Machine-learning estimates, not calculations

compound, method, remark, result
hexagonal Ti₂GaN(0001)/cubic ZnSe(110) interface, ML-r2SCAN+rVV10, this method failed a lab check: work of separation, separation work 2.66 J/m2
Cu₃Au(111) on a tetragonal zirconia-type ZrO₂(001) substrate, ML-r2SCAN+rVV10, this method failed a lab check: a work of adhesion's change between two substrates, ideal work of separation (W_sep) 0.83 J/m2
hexagonal MgMoN₂(0001)/tetragonal SrO₂(001) interface, ML-r2SCAN+rVV10, -, separation work 2.66 J/m2
cubic YMg(111)/hexagonal Nb₂GaC(0001) interface, ML-r2SCAN+rVV10, -, separation work 2.94 J/m2
orthorhombic YGe₃(010)/cubic Y₂C₃(110) interface, ML-r2SCAN+rVV10, -, separation work 2.28 J/m2
Im-3m Cr(111) on Fm-3m Al(100), ML-r2SCAN+rVV10, -, separation work 3.39 J/m2
orthorhombic CaTi₂O₄(021)/cubic PrMg₂(111) interface, ML-r2SCAN+rVV10, -, separation work 2.57 J/m2
hexagonal YbSi₂(101̄1)/monoclinic Pt₃Si(111̄) interface, ML-r2SCAN+rVV10, -, separation work 2.97 J/m2
tetragonal Nb₄N₅(100)/rhombohedral PtCoO₂(011̄2) interface, ML-r2SCAN+rVV10, -, separation work 2.06 J/m2
Tl(0001) on a B-terminated Mo₂B(001) substrate, ML-r2SCAN+rVV10, "this method has passed no lab check, and failed one on pairs that react", ideal work of separation (W_sep) 1.58 J/m2
R-3c NdAlO3(0001) on Fm-3m HfO2(111), ML-r2SCAN+rVV10, -, separation work 1.34 J/m2
Pm-3m YB6(111) on R-3c InF3(01-12), ML-r2SCAN+rVV10, this method failed a lab check: work of separation, separation work 1.04 J/m2
Nb(110) on a Sb₂O₃(100) substrate, ML-r2SCAN+rVV10, this method failed a lab check: a work of adhesion's change between two substrates, ideal work of separation (W_sep) 0.81 J/m2
tetragonal La₂BiO₂(101)/hexagonal CaAgAs(101̄0) interface, ML-r2SCAN+rVV10, this method failed a lab check: work of separation, separation work 1.26 J/m2
orthorhombic Pd₃S(001)/cubic MgO(100) interface, ML-r2SCAN+rVV10, this method failed a lab check: work of separation, separation work 0.88 J/m2
I4/mcm W5Si3(110) on P63/mmc Ru(0001), ML-r2SCAN+rVV10, -, separation work 5.07 J/m2
rhombohedral GeTe(112̄0)/orthorhombic BaSiO₃(001) interface, ML-r2SCAN+rVV10, -, separation work 0.45 J/m2
hexagonal MoC(112̄0)/rhombohedral GaF₃(101̄4) interface, ML-r2SCAN+rVV10, this method failed a lab check: work of separation, separation work 1.78 J/m2
I41/a SrZnF4(101) on F-43m BAs(110), ML-r2SCAN+rVV10, -, separation work 1.18 J/m2
hexagonal Tc(101̄1)/monoclinic YNbO₄(010) interface, ML-r2SCAN+rVV10, this method failed a lab check: work of separation, separation work 1.38 J/m2
hexagonal Pd₂Si(0001)/4H SiC(0001)A interface, ML-r2SCAN+rVV10, this method failed a lab check: work of separation, separation work 4.12 J/m2
rhombohedral Pt₂Te₃(0001)/cubic PrB₆(111) interface, ML-r2SCAN+rVV10, -, separation work 0.56 J/m2
Fm-3m TbTe(100) on Fm-3m La(111), ML-r2SCAN+rVV10, -, separation work 1.33 J/m2
cubic ZrN(100)/orthorhombic Cs₂Se₃(010) interface, ML-r2SCAN+rVV10, this method failed a lab check: work of separation, separation work 0.87 J/m2